Estimates, from a fitted model

compound | ML-estimated elastic stiffness constant C12 [GPa]
Ti0.2Sc0.8: 46.0
Mn2.43Fe0.47Ca0.1164Sr0.0036Al1.98Si3O12: 110
TlZnF3: 56
ordered Rb0.25Li0.75Br0.25Cl0.75: 14.7
Ni0.96W0.04: 159
Cr1.95S0.05O3 (R-3c): 143
KLiSeO4: 22.8
Mn3SrRb6Cl20: 10.0
CaAlF3: 43.3
Ni0.9Ti0.1: 120
LuCoAu5: 119
Ba0.01Sr1.99ZnWO6: 97
NbB0.75Si1.25: 118
AgLaCs2Br6: 14.3
F2: 3.57
Zn0.999Sn0.001O: 121
Mo3As4.93Te2.07: 74
NbP2: 70
HoSeF: 48.2
Er0.05Tm0.95: 31.7
Co0.74Pt0.26O: 160
Fe2O: 105
CaNiC2O6: 85
cubic RbIn13 (Fm-3c): 25.9